Note: every value here is a machine-learned estimate of the named method's result; none was calculated or measured. Some random noise has been added.

With ML-estimated DFT-HSE06, the total binding energy (energy released on assembling the neutral cluster from isolated neutral defects) for the vacancy-dopant cluster Ga2SnV in diamond cubic Si (Fd-3m) is about 3.9 eV.
Here the total neutral-cluster binding energy for the BiSn2V complex in Si-I is given by ML-estimated DFT-HSE06 as 3.23 eV.
Next is the Y_{Si}–Mg_{Si} pair in zincblende SiGe (atomically ordered alloy), where ML-estimated DFT-HSE06 puts the complex binding energy for neutral defects (isolated defects minus complex) at 0.6 eV.
Evaluating the binding energy E<sub>b</sub> (neutral defects, positive = bound) for a S substitutional on Ge next to a vanadium substitutional on Ge in zincblende SiGe (alloy in an ordered configuration) with ML-estimated DFT-HSE06 gives 1.3 eV.
Turning to a cluster of two Se and one Zn substituted next to a vacancy in diamond-cubic Ge (Fd-3m, no. 227) (remark: all defects neutral), the ML-estimated DFT-HSE06 total vacancy-dopant binding energy amounts to about 5.43 eV.
Q: What is the ML-estimated DFT-HSE06 full dissociation energy (cost of separating the cluster into a vacancy and individual dopants, all neutral) for a vacancy with two Si and two In on neighbouring lattice sites in diamond-cubic germanium (Fd-3m, no. 227)? A: 2.0 eV.
Within the ML-estimated DFT-HSE06 approximation, the overall cluster binding energy (all species neutral, positive when more stable than the fully separated parts) for a cluster of one As and one In substituted next to a vacancy in diamond-cubic Ge (Fd-3m) takes the value 2.54 eV.
We consider a Cl interstitial defect adjacent to a substitutional N dopant in diamond-cubic germanium (Fd-3m), for which the ML-estimated DFT-HSE06 pair binding energy (> 0 is attractive) for neutral defects is 2.33 eV.
Going by ML-estimated DFT-HSE06, the capture energy (drop in energy on adding one neutral interstitial to the neutral cluster) for the defect in diamond-cubic Ge made by adding an interstitial Fe atom to a vacancy whose nearest neighbours include three Zn should be 1.8 eV.
We report the ML-estimated DFT-HSE06 incremental interstitial binding energy for interstitial Al added to a monovacancy with two Zn substituted in its first shell in diamond cubic Si (Fd-3m) (remark: all defects neutral) as 3.63 eV.
We report the ML-estimated DFT-HSE06 total neutral-cluster binding energy for the Sn3CV cluster in Ge as about 1.6 eV.
The entry for a nearest-neighbor N_i–N_Ge pair in zinc-blende SiGe (compositionally ordered alloy) records the ML-estimated DFT-HSE06 complex binding energy for neutral defects (isolated defects minus complex) as about 2.53 eV.
Our ML-estimated DFT-HSE06 estimate of the pair binding energy (positive = bound) for neutral defects for O on Si's site next to W on Ge's site in zinc-blende SiGe (F-43m, an ordered alloy) is about 2.87 eV.
If you need the cumulative binding energy for the BiTeV cluster in diamond cubic Si (Fd3̄m, cubic) (remark: all defects neutral), ML-estimated DFT-HSE06 gives about 4.6 eV.
Property: binding energy (positive if they attract) (between neutral defects); system: the titanium–sodium complex (Ti_Ge–Naᵢ) in germanium; ML-estimated DFT-HSE06 value: 0.72 eV.
Next is a vacancy decorated with two B on adjacent substitutional sites in diamond cubic Si, where ML-estimated DFT-HSE06 puts the total complex binding energy (summed formation energies of the neutral constituents minus that of the neutral cluster) at 1.4 eV.
ML-estimated DFT-HSE06 association energy (neutral defects, positive means attraction) for Br on Si's site next to Ga on Si's site in diamond cubic Si (Fd-3m): about 1.9 eV.
Here the binding energy E$_{b}$ (positive if bound) for neutral defects for the H$_\text{Ge}$–H$_\text{i}$ pair in zinc blende Si$_{0.5}$Ge$_{0.5}$ (long-range-ordered alloy) is given by ML-estimated DFT-HSE06 as about 2.21 eV.
